These calculated values have been blurred a little, so none is exact

With approximate HSE, we obtain for Ga on the Hf site next to C on the O site in ordered Hf<sub>0.5</sub>Zr<sub>0.5</sub>O<sub>2</sub> in Pc (an ordered alloy) (remark: the host may rearrange around C_O–Ga_Hf(+5); C_O–Ga_Hf(+5) may not be converged) an ε(3+/5+) − E<sub>v</sub> of 2.48 eV. With approximate HSE, we obtain for W on the Hf site next to Ba on the Hf site in monoclinic HfO<sub>2</sub> (remark: some electrons of Ba_Hf–W_Hf(-3) may be the host's own) an ε(3-/2-) − E<sub>v</sub> of 5.42 eV. Calculations on C on O's site next to Cl on O's site in α-Al2O3 in R-3c with approximate HSE (remark: C_O–Cl_O(+5) may not be converged; the host may rearrange around C_O–Cl_O(+5); C_O(+4) may not be converged) yield a binding energy of the complex for C<sub>O</sub><sup>••••</sup> + Cl<sub>O</sub><sup>•</sup> → (C<sub>O</sub>-Cl<sub>O</sub>)<sup>•••••</sup> (energy cost of separating the pair) of -1.12 eV. With approximate HSE, we obtain for Li on the Zn site next to Li on the Zn site in ZnSe a binding energy of the complex for n-type limit, E<sub>F</sub> = E<sub>c</sub> (energy cost of separating the pair) of -0.89 eV. With approximate HSE, we obtain for Ga on In's site next to a vacancy of In in bixbyite In2O3 in Ia-3 a binding energy of the complex for neutral pair from neutral constituents (energy cost of separating the pair) of 0.21 eV. With approximate HSE, we obtain for a substitutional Bi atom next to a substitutional Au atom in Si a binding energy of the complex for Au<sub>Si</sub>′ + Bi<sub>Si</sub><sup>•</sup> → (Au<sub>Si</sub>-Bi<sub>Si</sub>)<sup>×</sup> (energy cost of separating the pair) of 0.68 eV. Calculations on a Sc vacancy next to Al on the Sc site in cubic Sc<sub>2</sub>O<sub>3</sub> in Ia-3 with approximate HSE yield a binding energy of the complex for neutral pair from neutral constituents (energy cost of separating the pair) of 0.04 eV. With approximate HSE, we obtain for N on the O site next to F on the O site in MgO a binding energy of the complex for F<sub>O</sub><sup>•</sup> + N<sub>O</sub><sup>•</sup> → (F<sub>O</sub>-N<sub>O</sub>)<sup>••</sup> (energy cost of separating the pair) of -0.55 eV. With approximate HSE, we obtain for N on O's site next to N on O's site in rutile SnO2 in P42/mnm an ε(2+/3+) − E<sub>v</sub> of 1.48 eV. With approximate HSE, we obtain for Mg on the B site next to C on the N site in h-BN in P6<sub>3</sub>/mmc an ε(0/+) − E<sub>v</sub> of 0.81 eV. Calculations on Si on the Zr site next to Nb on the Zr site in m-ZrO<sub>2</sub> with approximate HSE yield an ε(0/+) − E<sub>v</sub> of 3.57 eV. Calculations on Mo interstitial migration in CdTe (1+ charge state, unpaired electrons: 5) with approximate r²SCAN yield a 3D migration barrier of 0.37 eV.